Estimates, from a fitted model

# ML-estimated ΔH_f [eV/atom]; ML-estimated Vickers hardness [gigapascals]; ML-estimated Young's modulus [GPa]
Rb2H2CrO5: -1.69, 1.35, 23.1
MnSiNi2: -0.44, 3.95, 131
YPF8: -3.45, 2.19, 39.4
VSe3: -0.62, 1.92, 51
ReLi4PO4: -2.16, 5.2, 112
BrCl3: -0.15, 0.451, 11.4
CaPd2O4: -1.39, 7.2, 145
CrBiF7: -2.47, 2.60, 42.4
SmOF: -4.18, 5.7, 168
Mg2B4H2O9: -2.56, 6.9, 128
YFePSe4: -0.91, 2.49, 52
Mg3SeS2O12: -2.06, 4.23, 108
BeI3: -0.55, 1.07, 15.9
Ni2YIn: -0.44, 4.22, 117
ScBr3: -1.99, 0.93, 25.9
Li3NiCl5: -1.72, 1.32, 35.3